A fitted model's guesses for materials that may not exist.

- Fe1 Sn3 Ti5(112̄1) in P6₃/mcm: ML-r²SCAN surface energy 1.53 J/m2